Surrogate-model predictions

Task: estimate the surrogate HSE06 result for Ag on Si's site next to Au on Si's site in diamond cubic Si (Fd-3m) (remark: shallow levels aren't counted).
Answer: transition level above valence band (+1/0) 0.09 eV

Q: What does ML-estimated HSE06 give for a N-site vacancy adjacent to a Na interstitial in GaN (remark: shallow levels aren't counted)?
A: The transition level above valence band (+2/+1) is 2.4 eV.

Q: What does ML-predicted HSE06 give for Mg on C's site next to interstitial vanadium (V, which isn't a vacancy) in C (Fd-3m) (remark: shallow levels aren't counted)?
A: The transition level above valence band (+2/+1) is 0.96 eV.

Task: estimate the ML-predicted HSE06 result for a B-on-Ge substitution adjacent to a S-on-O substitution in rutile GeO2 (P42/mnm, #136) (remark: shallow levels aren't counted).
Answer: transition level above valence band (+3/+1) 1.19 eV

Task: estimate the ML-predicted HSE06 result for a B-on-Y substitution adjacent to a Ca-on-Y substitution in cubic Y2O3 (Ia-3, #206) (remark: shallow levels aren't counted).
Answer: transition level above valence band (+1/0) 1 eV

Task: estimate the surrogate HSE06 result for S on O's site next to Sc on Hf's site in HfO2 (Pca21) (remark: shallow levels aren't counted).
Answer: transition level above valence band (-1/-2) 5.97 eV

Task: estimate the ML-estimated HSE06 result for an As-on-O substitution adjacent to an O-site vacancy in theta-Al2O3 (remark: shallow levels aren't counted).
Answer: transition level above valence band (+3/+2) 1.24 eV

Q: What does estimated HSE06 give for a C-on-O substitution adjacent to a Sb-on-Ga substitution in beta-Ga2O3 (C2/m, #12) (remark: shallow levels aren't counted)?
A: The transition level above valence band (+6/+2) is 1.66 eV.

Task: estimate the surrogate HSE06 result for a Cd-site vacancy adjacent to a F interstitial in CdTe (remark: shallow levels aren't counted).
Answer: transition level above valence band (+1/-1) 0.3 eV

Task: estimate the surrogate HSE06 result for an O-on-N substitution adjacent to a Li interstitial in hexagonal BN (remark: shallow levels aren't counted).
Answer: transition level above valence band (0/-1) 5.52 eV

Q: What does ML-estimated HSE06 give for I on Se's site next to interstitial Fe in zinc-blende ZnSe (F-43m) (remark: shallow levels aren't counted)?
A: The transition level above valence band (+2/+1) is 1.12 eV.

Task: estimate the surrogate HSE06 result for a F-on-O substitution adjacent to a Sr-on-Si substitution in α-quartz SiO2 (P3221, #154) (remark: shallow levels aren't counted).
Answer: transition level above valence band (-1/-3) 7.35 eV

Q: What does ML-estimated HSE06 give for Be on Si's site next to Zn on Si's site in 4H-SiC (P63mc) (remark: shallow levels aren't counted)?
A: The transition level above valence band (-2/-3) is 1.58 eV.

Q: What does ML-HSE06 give for an As-on-O substitution adjacent to an I-on-O substitution in cuprite Cu2O (remark: shallow levels aren't counted)?
A: The transition level above valence band (+1/0) is 0.59 eV.

Task: estimate the estimated HSE06 result for a C-on-Al substitution adjacent to a Re-on-Al substitution in AlN (remark: shallow levels aren't counted).
Answer: transition level above valence band (+1/0) 3.46 eV

Task: estimate the surrogate HSE06 result for In on Si's site next to P on Si's site in β-Si3N4 (P63/m) (remark: shallow levels aren't counted).
Answer: transition level above valence band (+1/0) 0.02 eV

Q: What does estimated HSE06 give for an Ag-on-Zn substitution adjacent to a Fe-on-Zn substitution in ZnO (remark: shallow levels aren't counted)?
A: The transition level above valence band (+1/0) is 0.85 eV.

Q: What does surrogate HSE06 give for a N-on-As substitution adjacent to an Al-site vacancy in AlAs (remark: shallow levels aren't counted)?
A: The transition level above valence band (-2/-3) is 1.43 eV.

Task: estimate the estimated HSE06 result for an As-on-Si substitution adjacent to an Y-on-Si substitution in zircon (ZrSiO4) (remark: shallow levels aren't counted).
Answer: transition level above valence band (0/-2) 4.82 eV

Task: estimate the ML-predicted HSE06 result for an O-site vacancy adjacent to a Fe interstitial in sinoite (Si2N2O) (remark: shallow levels aren't counted).
Answer: transition level above valence band (-1/-2) 6.12 eV

Q: What does surrogate HSE06 give for an As-on-Ga substitution adjacent to a Se-on-P substitution in GaP (remark: shallow levels aren't counted)?
A: The transition level above valence band (+2/+1) is 0.26 eV.

Q: What does ML-HSE06 give for Na on Mg's site next to Sr on Mg's site in MgO (Fm-3m) (remark: shallow levels aren't counted)?
A: The transition level above valence band (+1/0) is 0.36 eV.

Task: estimate the surrogate HSE06 result for a Sc-on-La substitution adjacent to a Sr-on-La substitution in A-type La2O3 (remark: shallow levels aren't counted).
Answer: transition level above valence band (+1/0) 0.66 eV

Task: estimate the surrogate HSE06 result for a C-on-In substitution adjacent to a W-on-In substitution in bixbyite In2O3 (remark: shallow levels aren't counted).
Answer: transition level above valence band (+3/+2) 2.38 eV